These calculated values have been blurred a little, so none is exact.

The approximate HSE06 + SOC data give the ΔE$_{v}$ (first layer relative to the second layer) for the interface of Zn$_{0.375}$Cd$_{0.625}$S$_{0.4375}$Te$_{0.5625}$ with Hg$_{0.625}$Cd$_{0.375}$S$_{0.6875}$Te$_{0.3125}$, strained to ZnTe (001) as about -0.2 eV.
The approximate HSE06 + SOC ΔE$_{v}$ (first layer relative to the second layer) for Al0.9375Ga0.0625As/Si0.0625Ge0.9375 on Si0.0625Ge0.9375(110) is about -1.1 eV.
According to approximate dielectric-dependent hybrid + SOC, the ΔE$_{v}$ (first layer relative to the second layer) for KTa0.75Sb0.25O3/NaNbO3 on KTa0.75Sb0.25O3(001) equals -0.5 eV.
Approximate HSE06 + SOC puts the ΔE$_{v}$ (first layer relative to the second layer) for the interface of In$_{0.0625}$Ga$_{0.9375}$As$_{0.0625}$P$_{0.5}$Sb$_{0.4375}$ with Ge, strained to Ge (110) at about -0.21 eV.
Method: approximate HSE06 + SOC; property: ΔE$_{v}$ (first layer relative to the second layer); structure: the interface of Ge with Si$_{0.71875}$Ge$_{0.21875}$Sn$_{0.0625}$, strained to Si$_{0.25}$Ge$_{0.75}$ (001); value: about 0.62 eV.
Approximate HSE06 + SOC predicts the ΔE$_{v}$ (first layer relative to the second layer) for the interface of Cd$_{0.75}$Mg$_{0.25}$Te with CdS$_{0.125}$Te$_{0.875}$, strained to CdTe (001) to be -0.1 eV.
Applied to the interface of Si$_{0.875}$Sn$_{0.125}$ with Si$_{0.25}$Ge$_{0.75}$, strained to Si$_{0.25}$Ge$_{0.75}$ (001), approximate HSE06 + SOC gives the ΔE$_{v}$ (first layer relative to the second layer) as -0.39 eV.
Going by approximate HSE06 + SOC, the ΔE$_{v}$ (first layer relative to the second layer) for the interface of Hg$_{0.1875}$Cd$_{0.8125}$S with ZnTe, strained to ZnTe (001) should be about -1.0 eV.
Q: What is the approximate HSE06 + SOC ΔE$_{v}$ (first layer relative to the second layer) for the interface of In$_{0.75}$Al$_{0.25}$As with InAs$_{0.875}$Sb$_{0.125}$, strained to GaSb (001)? A: -0.23 eV.
With approximate dielectric-dependent hybrid + SOC, the ΔE$_{v}$ (first layer relative to the second layer) for the interface of BiScO$_{3}$ with CaZr$_{0.5}$Ti$_{0.5}$O$_{3}$, strained to BiScO$_{3}$ (001) is about 1.07 eV.
This section concerns the interface of GaAs$_{0.125}$P$_{0.625}$Sb$_{0.25}$ with Al$_{0.25}$Ga$_{0.75}$As, strained to GaAs (110), whose ΔE$_{v}$ (first layer relative to the second layer) in approximate HSE06 + SOC is about -0.13 eV.
System: the interface of In$_{0.25}$Al$_{0.75}$As$_{0.75}$Sb$_{0.25}$ with In$_{0.3125}$Al$_{0.4375}$Ga$_{0.25}$As, strained to InP (001); functional: approximate HSE06 + SOC; ΔE$_{v}$ (first layer relative to the second layer): about 0.08 eV.
For the ΔE$_{v}$ (first layer relative to the second layer) for the interface of Al$_{0.25}$Ga$_{0.75}$P with GaP, strained to GaP (001), the approximate HSE06 + SOC value is about -0.1 eV.
Our approximate dielectric-dependent hybrid + SOC estimate of the ΔE$_{v}$ (first layer relative to the second layer) for β-Al0.75In0.25GaO3/β-Al1.25Ga0.75O3 on β-Al1.25Ga0.75O3(010) (remark: this method failed a lab check: barrier for holes) is 0.2 eV.
The approximate HSE06 + SOC result for the ΔE$_{v}$ (first layer relative to the second layer) of In0.5625Ga0.4375As/In0.25Ga0.75Sb on InAs(001) is -0.64 eV.
